Estimates, from a fitted model

# ML-estimated band gap energy [eV]; ML-estimated Debye temperature [K]
KIn₀.₅Tl₀.₅Te₂ (I4/mcm, #140): 1.19 140
Cs₀.₁Rb₀.₉SnI₃ (Pnma, #62): 1.73 120
Ba₂Ti₄O₉F₂: 3.20 450
Cs₂LiBiBr₅.₅₁Tl₀.₄₉: 2.52 130
ZnNiAu₂O₄: 1.07 300
Zr₆MnBr₁₄ (Cmce, #64): 1.03 180
RbHgBr₃: 3.02 130
KTi₂Al₃Ga₉N₁₅: 3.33 600
Fe₀.₉₆Mg₀.₀₄GeO₆H₆: 3.20 510
BiPbSCl₂: 1.62 160
Ni0.481Sr0.2514Fe2.2626O4: 1.84 540
Y₃SnAgS₇: 2.30 280
Ga₁.₅₃Fe₀.₄₇O₃: 2.81 570
CeZn₂.₉₄Cd₀.₀₆P₃: 0.48 330
Cs₂AgBiBr₂.₅₅I₃.₄₅: 2.07 120
MoI₆: 0.82 110
K2Pt0.1Pd2.9S4: 1.51 180
Eu₀.₉Bi₀.₁Cl₃: 2.89 190
Fe₃AsSe₂O₁₁: 2.42 370
K3Mg2Zn2Fe3Te10: 0.83 170
Li₂Rb₂SiO₄: 6.04 360
K₆Ta₁.₉Nb₂.₁S₂₅: 1.97 210
Ge₀.₉Eu₀.₁S: 1.46 260
RbGeBiS₃.₆Te₀.₄: 1.64 190